Al3Ru4Zr [P4/mmm], (104) face by an ML model of the study of adsorption in HSE06 (starting from r2SCAN+rVV10's structures) → adsorption energy of H by HSE06 -1.06 eV
La2PbPd2 [P4/mbm], (201) face by ML-RPBE → adsorption energy of CH3 by RPBE 0.76 eV
Ag2HfHgS2Se2 [P2_1], (10-2) face by ML-RPBE → adsorption energy of O by RPBE 1.40 eV
IrPd2Rh4 [P-3m1], (0001) face by ML-r2SCAN → adsorption energy of O by r2SCAN 1.40 eV
Hf3O [R-3c], (01-12) face by ML-RPBE → adsorption energy of O by RPBE -3.08 eV
O24P6SbTa3 [R3], (10-11) face by an ML model of the study of adsorption in HSE06+D4 (starting from r2SCAN's structures) → adsorption energy of H by HSE06+D4 -0.52 eV
In2SeS [Cmcm], (010) surface by an ML model of the study of adsorption in HSE06+D4 (starting from r2SCAN's structures) → adsorption energy of H2O by HSE06+D4 -0.48 eV
BaCu8InLa3Sn [P4/nmm], (101) face by ML-r2SCAN → adsorption energy of H2O by r2SCAN -0.85 eV
ZnInCu2Pd15 [P1], (-111) surface by an ML model of the study of adsorption in HSE06+D4 (starting from r2SCAN's structures) → adsorption energy of OH by HSE06+D4 0.36 eV
Sc6Pd6ReAu11Sn12 [Pm], (100) surface by ML-RPBE → adsorption energy of Cl by RPBE -1.31 eV
BaCa3O4 [C2/m], (001) face by an ML model of the study of adsorption in HSE06+D4 (starting from r2SCAN's structures) → adsorption energy of OH by HSE06+D4 0.94 eV
CuLa3Rh2 [P-3m1], (0001) face by ML-r2SCAN → adsorption energy of H by r2SCAN -0.67 eV